Q: What does ML-r2SCAN give for copper zirconate (Pc)?
A: The electron effective mass m* is 6 mₑ.

Q: What does ML-r²SCAN+rVV10 give for AgPtSe2 (Fm-3m)?
A: The bare plasma frequency ω_pl is 4.6 eV.

Q: What does ML-r2SCAN give for a (112) slab of manganese(II) fluoride (Pnma)?
A: The surface energy per unit area is 0.6 J m⁻².

Q: What does ML-r²SCAN+rVV10 give for tetragonal WSi₂(001) with an AlB2-type YSi₂(101̄1) overlayer (remark: this method failed a lab check)?
A: The work of separation per unit area is 2.3 J m⁻².

Q: What does ML-r²SCAN+U give for Ta₆MoS₂O₂₁ (P2) (remark: without LO-TO splitting)?
A: The highest-frequency Γ mode without LO–TO splitting is 1085 cm^-1.

Q: What does ML-r²SCAN+rVV10 give for a film of Cd(0001) on LaAlO₃(112̄0) (remark: this method failed a lab check)?
A: The interface separation energy is 0.6 J m⁻².

Task: estimate the ML-r2SCAN result for MnHfW₄Se₁₂ (P6̄).
Answer: predicted energy gap 0.1 eV

Q: What does ML-r2SCAN give for the GaN(0001)/Ni₂In₃ interface?
A: The interfacial energy γ is 1.7 J m⁻².

Q: What does ML-r²SCAN+rVV10 give for P₄H₆B₄ (C2/c)?
A: The electron effective mass m* is 1.2 mₑ.

Q: What does ML-r2SCAN give for a (111) slab of Ni₂Sb₂O₇ (Fd3̄m)?
A: The surface energy per unit area is 1.6 J m⁻².

Task: estimate the ML model of a dielectric-dependent hybrid + spin-orbit coupling result for a β-AlGaO₃/β-Al₀.₇₅In₀.₅Ga₀.₇₅O₃ heterostructure, coherently strained to (2̄01)-oriented β-Al₁.₂₅In₀.₅Ga₀.₂₅O₃ (remark: this method failed a lab check).
Answer: valence band step from β-Al₀.₇₅In₀.₅Ga₀.₇₅O₃ to β-AlGaO₃ -0.4 eV

Q: What does ML-r²SCAN+rVV10 give for a film of Rh(001) on WB(112) (remark: this method failed a lab check)?
A: The interface separation energy is 5.1 J m⁻².

Q: What does ML-r²SCAN+U give for the (001) surface of CaCs2O4 (I41/a)?
A: The ionisation energy is 3.1 eV.

Q: What does ML-r²SCAN+rVV10 give for the V(110)/ML WSSe (Se side down) contact?
A: The unrelaxed work of separation W_sep is 1.5 J m⁻².

Q: What does ML-r2SCAN give for a (001) slab of Zr₂TiO₆ (P1̄) (from the bulk band edges)?
A: The ionisation energy is 7.6 eV.

Task: estimate the ML-RPBE result for the (001) surface of Ni3Ag3Pt2 (I-42m).
Answer: hydrogen adsorption energy calculated with the RPBE functional 0.1 eV

Task: estimate the ML-HSE06 result for the beryllium vacancy (V_Be) in CaBeSn₂As₄ (I4̄) (remark: further charges may be stable).
Answer: (+1/0) defect level above the top of the valence band 0.3 eV

Task: estimate the ML-r2SCAN result for a (110) slab of TiSn₃O₈ (Cmmm).
Answer: surface energy per unit area 1.3 J m⁻²

Q: What does ML-r²SCAN+rVV10 give for Cs4AtBr3 (Cmmm)?
A: The heat of formation is -1.9 eV per atom.

Q: What does ML-r2SCAN give for Sc8CrSbAs3 (Pmc21)?
A: The predicted energy gap is 0.0 eV.

Task: estimate the ML-r2SCAN result for a (001) slab of Sr₄Ca₃Zn₁₀Sn₈Au₆ (P4/nmm).
Answer: surface energy per unit area 0.7 J m⁻²

Q: What does ML-r2SCAN give for ceria (Fm3̄m) (temperature: 300)?
A: The lattice contribution to the thermal conductivity at 300 K (directional average, single isotope per element, r2SCAN + BTE) is 15 W/(m·K).

Q: What does ML-r²SCAN with HSE06 band edges give for the AlN(0001)/MoAl₅ interface (remark: this method failed a lab check)?
A: The Schottky barrier Φ_n is 2.6 eV.

Q: What does ML-HSE06 give for Al8As7N (F-43m)?
A: The predicted energy gap is 0.4 eV.

Task: estimate the ML-r2SCAN result for a (201) slab of Ge₂Ni (C2/m).
Answer: surface energy per unit area 0.9 J m⁻²

Q: What does ML-DD-r²SCANH with spin-orbit coupling give for NaLiZnS₂ (C2/m)?
A: The predicted energy gap is 4.6 eV.

Task: estimate the ML-r²SCAN+rVV10 result for C19H13N5O2 (Cc).
Answer: electron effective mass m* 8 mₑ

Task: estimate the ML-r2SCAN result for a (103) slab of BiZn₃Se₄ (I4̄2m).
Answer: surface energy per unit area 0.2 J m⁻²

Task: estimate the ML-r2SCAN result for amorphous Si₀.₆₁Y₀.₃₃Ta₀.₀₆O₁.₈₆₅ (remark: a learned potential made the glass).
Answer: formation energy -3.2 eV per atom

Task: estimate the ML-r2SCAN result for amorphous Al₀.₅₈Mg₀.₃₁B₀.₁₁O₁.₃₄₅ (remark: a learned potential made the glass).
Answer: static dielectric constant ε_0 8

Task: estimate the ML-HSE06 result for selenium on the molybdenum site (Se_Mo) in WMoSe₄ (P6̄m2) (remark: further charges may be stable).
Answer: (0/-1) defect level above the top of the valence band 0.8 eV

Q: What does ML-r2SCAN give for Ta₄Ir₅ (I4/mmm)?
A: The bulk modulus B_0 is 300 GPa.